At the ML-r²SCAN level, monoclinic Ba7EuZn24Ge8N32 [Cm, no. 8] shows an electronic dielectric constant of 6.91.